Rough figures, taken from calculations and perturbed at random.

Based on approximate r²SCAN (VASP, on a learned potential's structure, cutoff ev: 450, mesh ang: 32), the segregation energy per defect for a Σ5 twist (100) grain boundary in Cu with S in hole 3 and its tight atom taken out is estimated at -0.70 eV.
If you need the conduction offset (film less substrate) for the HgCdTe2(001) [P-4m2] [zincblende (100)]/Ca4Al6O13(100) [I-43m] heterointerface, approximate r²SCAN+rVV10 with HSE06 band edges gives about -3.3 eV.
The approximate r²SCAN+rVV10 with HSE06 band edges number for the conduction offset (film less substrate) of the RbO(011) [Immm]/BN(0001) [P6_3/mmc] heterointerface is 1.79 eV.
The short answer is that the approximate HSE06 transition level above valence band (+1/0) for the Si-vacancy pair (Si(C)–V(C)) in 4H-silicon carbide (remark: Si_C–v_C can rearrange into a lower defect) is about 1.37 eV.
The approximate r2SCAN number for the metastable transition level above valence band (+2/+1) of Al on Ga's site next to a vacancy of O in InGaZnO4 (P2/m, an ordered alloy) is about 1.8 eV.
Note that the approximate HSE06 shift of the band offsets (In0.5Ga0.5As less InP) for Ga- or In-site B at the In0.5Ga0.5As-on-InP(001) interface (2D concentration of 1.43×10¹⁴ atoms per cm²) is 0.0 eV.
If approximate HSE06 + spin-orbit coupling is used for the AlAs1−xSbx (x = 0.6875)/InxGa1−xSb (x = 0.125) heterojunction on a (001) GaSb substrate, the resulting hole barrier from the first layer into the second is about -0.51 eV.
The binding energy (positive if they attract) (between neutral defects) obtained with approximate HSE06 for the As-C pair (As(Si)–C(Si)) in alpha-quartz silica (P3_221, no. 154) is 0.5 eV.
[approximate HSE06 + spin-orbit coupling] The hole barrier from the first layer into the second for the AlxGa1−xAs (x = 0.25)/AlAs1−xPx (x = 0.5625) heterojunction on a (001) GaAs substrate is about 0.7 eV.
Note that the approximate r²SCAN+rVV10 with HSE06 band edges electron barrier from the lower sheet into the upper for the 2D heterostructure HfSeS/MoTeSe is -0.42 eV.
The value we adopt for the approximate HSE06 segregation energy (from the interior of GaN) of Al- or Ga-site In at the AlN-on-GaN(0001) interface (2D concentration of 2.85×10¹⁴ atoms per cm²) is about -0.1 eV.
